Within ML-r2SCAN, Cd1 Mg1 S2 (011) (Pna2₁) is found to have a specific surface energy of 0.5 J m-2.
Bi1 La2 Te1 (101̄3) (P6̄m2) was studied in ML-r2SCAN, where its specific surface energy equals 0.7 J m-2.
In2 S3 Sn1 (0001) (P3̄m1) was studied in ML-r2SCAN, where its specific surface energy equals 0.1 J m-2.
Within ML-r2SCAN+rVV10, Be2 Ge1 O4 (010) (Pnma) is found to have a specific surface energy of 1.2 J m-2.
Ag2 Ge1 Ta2 (130) (Fdd2) was studied in ML-r2SCAN, where its specific surface energy equals 1.6 J m-2.
Within ML-r2SCAN, the (001) surface of In2GaSb3 (I-4m2) is found to have a specific surface energy of 0.5 J m-2.
Within ML-r2SCAN, Mo1 Pt3 (001) (I4/mmm) is found to have a specific surface energy of 2.3 J m-2.
The (10-1) surface of HgBe4I10 (P1) was studied in ML-r2SCAN, where its specific surface energy equals 0.1 J m-2.
The (211) surface of MoCu4Si3 (I4/mcm) was studied in ML-r2SCAN, where its specific surface energy equals 1.3 J m-2.
Within ML-r2SCAN, Ca1 F1 P1 Sr1 (001) (P4/nmm) is found to have a specific surface energy of 0.6 J m-2.
Within ML-r2SCAN, Ag2 Au1 Pt1 (112̄0) (R3m) is found to have a specific surface energy of 1.2 J m-2.
Within ML-r2SCAN+rVV10, the (111) surface of ZrTaAl7ZnAs9 (P4mm) is found to have a specific surface energy of 0.9 J m-2.
Ga1 K1 Sb4 (210) (Pnma) was studied in ML-r2SCAN, where its specific surface energy equals 0.4 J m-2.
Within ML-r2SCAN+rVV10, the (001) surface of Cu6TaVS8 (P-4m2) is found to have a specific surface energy of 0.6 J m-2.
Cd2 O4 Pb1 (010) (Pbam) was studied in ML-r2SCAN, where its specific surface energy equals 1.0 J m-2.
Within ML-r2SCAN+rVV10, the (11-20) surface of HgZnS2 (R3m) is found to have a specific surface energy of 0.5 J m-2.